Estimates, from a fitted model

Columns: ML-estimated atomic volume Ω [Å³]; ML-estimated T_m [K]; ML-estimated shear modulus μ [GPa]
FeBiS (iron bismuth sulfide): 19.25, 1165, 50.0
Gd-Mn-Ni compound Gd22Mn25Ni: 21.8, 1282, 30.3
NbB6H32C8O2: 8.71, 438, 6.8
V-Ga-In compound VGaIn2: 19.09, 1042, 53
NaWH8C2N2O4: 10.04, 551, 11.4
Ba7H4N3OTl: 23.5, 1022, 17.3
Cs3TiVO8 (cesium titanium vanadium oxide): 18.61, 1117, 15.7
Ca2CN2Cl: 17.14, 1270, 24.0
PrIn5S (praseodymium indium sulfide): 25.4, 1030, 25.6
KInCl4 (potassium indium chloride): 30.0, 649, 5.8
Ca4SiB2MoO12: 12.13, 1531, 43.2
LaTeS2: 25.7, 1342, 25.4
BiVI2F6: 21.2, 598, 9.0
Dy4CoH (dysprosium cobalt hydride): 22.6, 1160, 28.3
Nb5Si3B: 14.72, 2598, 132
TeCrMoO7: 13.67, 1272, 36.1